Output of a DFT surrogate for materials that may not exist (not first-principles results):

[ML-r2SCAN meta-GGA] intermetallic HfPdAu11 (C2/m, #12): product of resistivity and electron mean free path along the most favourable axis = 14.1 ×10⁻¹⁶ Ω m²
[ML-r2SCAN meta-GGA] intermetallic LaCuGa4 (Cmcm, #63): product of resistivity and electron mean free path along the most favourable axis = 14.6 ×10⁻¹⁶ Ω m²